Estimated by a model fitted to DFT

When a complex of P substituting for Hf and an interstitial Fe atom (P_Hf–Feᵢ) in ZrHfO₄ (space group Pc, #7) (ordered alloy) is calculated with estimated HSE06, the binding energy of the complex (isolated defects minus complex) for (P_Hf–Feᵢ)⁴⁻ formed from P_Hf³⁻ + Feᵢ¹⁻ is 1.23 eV.
When Mn interstitial migration in rhombohedral TaLiO₃ (q=+2) is calculated with ML-predicted HSE06, the migration barrier is 1.56 eV.